ML estimates for possibly hypothetical materials:

[ML-r²SCAN] MgTiO2F2 (space group Pc), (010) surface, from the bulk band edges: E_vac − E_VBM = 7.96 eV
[ML-r²SCAN] TcAl2Mg6TeO14 (space group P-1): m_h* = 12.8 mₑ
[ML-r²SCAN] Ir3Au on top of SiO2 (remark: a learned potential made the glass; this method failed a lab check): effective metal work function = 4.77 eV
[ML-HSE06] AlZn3As3 (001) (space group P4_2/nmc), from the bulk band edges: E_vac − E_VBM = 4.69 eV
[ML-r²SCAN+rVV10] a-Ga0.5Sn0.42Zn0.08O1.67 (remark: a learned potential made the glass): per-atom formation energy = -1.85 eV/atom
[ML-r²SCAN with HSE06's shift] a-Sb15Te85 (remark: a learned potential made the glass; this method failed a lab check): predicted band gap energy by the Tauc method = 0.46 eV
[ML-r²SCAN+rVV10] a-Sn0.67Si0.21Hf0.07In0.05O1.975 (remark: a learned potential made the glass): modulus of elasticity = 109 GPa
[ML-r²SCAN] Fe6Mn4Ba5Ge10 (100) (space group Imm2): energy of hydrogen adsorption with the regularized-restored SCAN (r²SCAN) functional = -0.72 eV
[ML-r²SCAN] Ni3MgO7 (space group R-3), point defect V_O[0], oxygen-rich environment: E_form = 1.56 eV
[ML-r²SCAN] Pt3Th3Sb4 (space group I-43d): r2SCAN electronic dielectric constant = 22.6
[ML-r²SCAN] type-I clathrate Sr4Si23 (111): surface energy γ = 0.61 J m⁻²
[ML-r²SCAN+rVV10] Bi2PbS4 (space group P-6): shear elastic modulus = 19.9 GPa
[ML-r²SCAN] NbTiAsO6 (space group P-1): ε_∞ = 5.39
[ML-r²SCAN, averaged at 300 K, over all directions] Al4SiTe4 (space group P6_3mc): direction-averaged hole mass = 0.71 mₑ
[ML-r²SCAN+rVV10 with HSE06 band edges] film of Fm-3m NaCl(110) on I-42d CuInS2(101): valence band offset (NaCl relative to CuInS2) = -3.12 eV
[ML-r²SCAN] YRh/6H-SiC(0001) interface: interfacial energy per unit area (γ_int) = 1.27 J m⁻²
[ML-r²SCAN+rVV10 with HSE06 band edges] Cu3Au(111)/monolayer GaSe contact (remark: this method failed a lab check): n-type Schottky barrier = 0.77 eV
[ML-r²SCAN+rVV10 with HSE06 band edges] monolayer MoSi2N4 on Sb(01-12) (remark: this method failed a lab check): n-type Schottky barrier = 0.47 eV
[ML-r²SCAN+rVV10 with HSE06 band edges] P6_3/mmc PtSn(10-10) on a R-3m CuGaO2(01-12) substrate (remark: this method failed a lab check): n-type Schottky barrier = 0.89 eV
[ML-r²SCAN+rVV10] Ba6Al3Ni2Ge8W3 (space group P4/mmm): plasma frequency = 2.34 eV
[ML-r²SCAN with HSE06 band edges] La2Sn5/c-BN(110) interface (remark: this method failed a lab check): n-type Schottky barrier = 2.16 eV
[ML-HSE06 on a learned potential's paths] CaAl2O4 (space group Pnma), O migration by the vacancy mechanism, charge: -2, path: the easiest: migration barrier E_m = 0.91 eV
[ML-r²SCAN+rVV10] NiAl(110)/monolayer Sb2Te3 contact: unrelaxed W_sep = 1.02 J m⁻²
[ML-r²SCAN] CoCu19Si9Pt5 (space group P4/mmm): predicted band gap E_g = 0.00 eV